Surrogate-model predictions

Within surrogate r2SCAN, K(i)(+1) in rutile SnO2 is found to have a migration barrier of 0.43 eV.
An interstitial C atom immediately neighbouring Si substituting for Hf in monoclinic HfO2 was studied in estimated HSE06 (remark: shallow levels aren't counted), where its position of the +4/+2 level above the VBM equals 2.6 eV.
The In monovacancy in the first coordination shell of Cd occupying one In site in bixbyite In2O3 in Ia-3 was studied in ML-HSE06, where its binding energy with the Fermi level at the conduction band's bottom equals -1.05 eV.
Within ML-estimated r2SCAN, Br_Ta–V_Ta pair in Ta in Im-3m (bcc) is found to have a kinetic barrier to long-range diffusion of 1.14 eV.
Within ML-HSE06, B on the Ti sublattice and a single F atom replacing O side by side in tetragonal SrTiO3 is found to have a neutral binding energy of 3.05 eV.
Migration of interstitial carbon in Si3N4 in P63/m (β-phase, charge -2) was studied in ML-estimated r2SCAN, where its kinetic barrier to long-range diffusion equals 1.02 eV.
Within ML-estimated HSE06, the Cl_C-Cl_C complex in 4H-SiC in P63mc is found to have a complex binding energy for total charge -1 of 0.93 eV.
Within estimated HSE06, the 0 state of vacancy-mediated C_O (V_O partner) in GeO2 in P42/mnm (rutile) is found to have a migration barrier of 2.88 eV.
Within ML-estimated HSE06, the nearest-neighbour pair of Pd substituting for Si and a single Ni interstitial in Si-I is found to have a binding energy (positive if they attract) (Fermi level at the conduction band's bottom) of 0.53 eV.
Substitutional O on the C sublattice next to interstitial N in diamond was studied in ML-HSE06 (remark: shallow levels aren't counted), where its (0/-1) level measured from the valence band maximum equals 3.89 eV.
Te migration by the vacancy mechanism in SiO2 in P3221 (α-quartz, on O's site, paired with a vacancy of O, charge 0) was studied in ML-r2SCAN, where its kinetic barrier to long-range diffusion equals 4.93 eV.
Within estimated HSE06, interstitial K and Sn at a site normally held by Zn on neighbouring sites in B4 ZnO (remark: shallow levels aren't counted) is found to have a distance of the +3/+2 level below the conduction band of 0.6 eV.
The Fe_Hf-Y_Hf pair in HfZrO4 in Pc (an ordered alloy) was studied in ML-estimated HSE06 (remark: shallow levels aren't counted), where its thermodynamic +1/0 level above the valence band equals 0.66 eV.
Within ML-r2SCAN, Li hopping via vacancies in Ni in Fm-3m (fcc, on Ni's site, paired with a vacancy of Ni) is found to have a migration barrier of 1.14 eV.
Within surrogate HSE06, a single Nb atom replacing Al and a single Li atom replacing Al side by side in wurtzite AlN in P63mc (remark: shallow levels aren't counted) is found to have a ε(+2/+1) above the valence band maximum of 0.19 eV.
The S_O-Sn_Al pair in theta-Al2O3 was studied in surrogate HSE06, where its binding energy, neutral complex from neutral partners equals 0.53 eV.